Machine-learning estimates, not calculations

With ML-HSE06, we obtain for the nearest-neighbour pair of substitutional W on the In site and a single H interstitial in zinc-blende InP (remark: shallow levels aren't counted) a transition level below conduction band (+1/0) of 0.17 eV.
With ML-estimated HSE06, we obtain for substitutional Cu on the Ga site as a nearest neighbour of interstitial Be in wurtzite GaN (remark: shallow levels aren't counted) a transition level below conduction band (+1/0) of 2.63 eV.